Compound; Theory; Density [g/cc]
amorphous La43Si36Y21 oxide; an ML model of a learned potential; 4.88
amorphous germanium-arsenic-antimony (3 at.% Ge, 54 at.% As and 43 at.% Sb); an ML model of a learned potential; 5.45
amorphous Si21.6Mg17.6O60.8; an ML model of a learned potential; 2.55
amorphous Al66Si27La7 oxide; an ML model of a learned potential; 3.02